* PtSn2 on AlAs(001): ML-r²SCAN with HSE06 band edges (remark: this method failed a lab check) Schottky barrier to the conduction band 0.98 eV